Machine-learning estimates, not calculations

{"formula": "baddeleyite (ZrO2)", "case": "Na_Zr-O_i complex", "xc": "ML-estimated HSE06", "reaction energy gain for Na_Zr(-3) + O_i(-2) → Na_Zr–O_i(-5) [eV]": -0.59}
{"formula": "theta-Al2O3", "sg": "C2/m", "case": "single As atom replacing O and one Si atom in place of a host Al atom side by side", "xc": "surrogate HSE06", "binding energy associated with As_O(+1) + Si_Al(+1) → As_O–Si_Al(+2) [eV]": -0.27}
{"formula": "silicon", "case": "Bi in place of one Si atom next to an extra, interstitial Cr atom", "xc": "ML-estimated HSE06", "binding energy associated with Bi_Si(0) + Cr_i(+1) → Bi_Si–Cr_i(+1) [eV]": 0.26}
{"formula": "β-Ga2O3", "case": "nearest-neighbour pair of W substituting for Ga and Cl at an interstitial site", "xc": "surrogate HSE06", "complex binding energy for total charge +1 [eV]": 0.54}
{"formula": "2H-WSe2", "case": "single Se interstitial directly beside an extra W atom between lattice sites", "xc": "surrogate HSE06", "energy lowering upon pairing, Se_i(0) + W_i(+1) → Se_i–W_i(+1) [eV]": 0.51}
{"formula": "SiGe, ordered as zinc blende (the real alloy is random)", "case": "nearest-neighbour configuration of Sn substituting for Ge and C at an interstitial site", "xc": "ML-HSE06", "binding energy for Sn_Ge(0) + C_i(-1) → Sn_Ge–C_i(-1) [eV]": 0.21}
{"formula": "HfZrO4", "sg": "Pc", "case": "Al on Hf's site next to interstitial Be, an ordered alloy", "xc": "ML-estimated HSE06", "pair binding energy at total charge +2 [eV]": 0.74}
{"formula": "HfO2", "sg": "Pca21", "case": "Sr-on-Hf substitution next to an extra Cr atom between lattice sites", "xc": "ML-predicted HSE06", "binding energy of the complex formed via Sr_Hf(0) + Cr_i(+3) → Sr_Hf–Cr_i(+3) [eV]": 1.22}
{"formula": "2H-AlN", "case": "C on the Al sublattice directly beside Si substituting for Al", "xc": "estimated HSE06", "association energy for C_Al(-3) + Si_Al(+1) → C_Al–Si_Al(-2) [eV]": 1.99}
{"formula": "diamond", "case": "one C atom in an interstitial position next to Sb on the C sublattice", "xc": "ML-predicted HSE06", "binding energy (positive if they attract) (Sb_C(+1) + C_i(-2) → Sb_C–C_i(-1)) [eV]": 5.02}
{"formula": "4H-SiC", "case": "Pt_C substitutional defect in the first coordination shell of the P_Si substitutional defect", "xc": "ML-HSE06", "binding energy (positive if they attract) (Fermi level at mid-gap) [eV]": 0.87}
{"formula": "zinc-blende ZnSe", "case": "Al substituting for Zn next to a Mn atom occupying a Zn site", "xc": "ML-estimated HSE06", "binding energy with the Fermi level at mid-gap [eV]": 0.14}
{"formula": "zincite (ZnO)", "case": "Ba on Zn's site next to interstitial Na", "xc": "surrogate HSE06", "charge-neutral pair binding energy [eV]": 0.16}
{"formula": "α-quartz SiO2", "case": "N_i defect directly beside a single Li interstitial", "xc": "ML-predicted HSE06", "neutral binding energy [eV]": 5.43}
{"formula": "bulk 2H-MoS2", "case": "Li atom occupying a Mo site next to substitutional Sn on the Mo sublattice", "xc": "ML-estimated HSE06", "complex binding energy for total charge -1 [eV]": 0.87}
{"formula": "hexagonal GaN", "case": "vacancy left by a missing Ga atom and the S-on-N substitution on neighbouring sites", "xc": "ML-HSE06", "binding energy (positive if they attract) (S_N(+1) + v_Ga(0) → S_N–v_Ga(+1)) [eV]": 1.83}